Approximate values: calculated results with some random noise added.

The (3−/4−) thermodynamic transition level below the conduction band edge for Ta on Hf's site next to interstitial N in monoclinic HfO2 (P21/c) (remark: Ta_Hf–N_i can rearrange into a lower defect), according to approximate HSE06, is about 0.4 eV.
Approximate HSE06 | the Cd_{Ga}-Mg_{Ga} complex in gallium nitride | pairing energy (positive means attraction) for neutral pair from neutral constituents | about 0.32 eV
For the sulfur dopant occupying silicon site 23 (surrounded by 7 Ti, 1 Ge and 1 Si) in the film of an a-Ti0.50(Si,Ge)0.50-on-Si0.5Ge0.5 contact (wide sample 3), approximate r2SCAN (VASP, relaxed) gives the segregation energy relative to the bulk as about -2.61 eV.
In the approximate r2SCAN description of Mo with C in solid solution (500 K), the segregation energy at the most favorable site is -2.88 eV.
For a system consisting of Mg on Hf's site next to interstitial H in HfO2 (Pca21) (remark: the host may rearrange around Mg_Hf–H_i(+1); the host may rearrange around Mg_Hf(0)), the approximate r2SCAN pairing energy (positive means attraction) for Mg_{Hf}^{×} + H_{i}^{•} ⇌ (Mg_{Hf}-H_{i})^{•} is 0.5 eV.
